- F-43m HfPdSn(110) on P4/nmm BiOF(001): ML-r2SCAN+rVV10 with HSE06 band edges VBM of the film relative to the substrate 3.5 eV
- BiTmLi2C4O12 (R-3): ML-DFT (r2SCAN) electron effective mass 1.9 m0
- Nd2LaBa3B3Se12 (P-1): ML-DFT (r2SCAN) (remark: without LO-TO splitting) top zone-centre optical mode 690 cm⁻¹
- amorphous LuNbO4 on GaN: ML-r2SCAN with hybrid band edges (remark: a learned potential made the glass; this method failed a lab check) CBM of the insulator relative to the semiconductor 1.1 eV